Surrogate-model predictions for known or invented materials.

Task: estimate the ML-HSE06 + spin-orbit coupling result for the AlGaAs (Al content 87.5%)–GaAsP (P content 37.5%) heterointerface on a (001) GaAs substrate (remark: this method failed a lab check).
Answer: hole barrier from the first layer into the second -0.41 eV

Q: What does ML-HSE06 + spin-orbit coupling give for the GaAs$_{0.4375}$P$_{0.375}$Sb$_{0.1875}$–In$_{0.3125}$Al$_{0.6875}$As$_{0.3125}$P$_{0.6875}$ heterointerface on a (001) GaAs substrate (remark: this method failed a lab check)?
A: The hole barrier from the first layer into the second is 0.77 eV.

Task: estimate the ML-HSE06 + spin-orbit coupling result for the InGaAs (In content 93.75%)–In$_{0.125}$Al$_{0.4375}$Ga$_{0.4375}$Sb heterointerface on a (110) InP substrate (remark: this method failed a lab check).
Answer: hole barrier from the first layer into the second -0.61 eV

Q: What does ML-HSE06 + spin-orbit coupling give for the GeSn (Sn content 12.5%)–Si$_{0.09375}$Ge$_{0.78125}$Sn$_{0.125}$ heterointerface on a (110) In$_{0.45}$Ga$_{0.55}$As substrate (remark: this method failed a lab check)?
A: The hole barrier from the first layer into the second is 0.04 eV.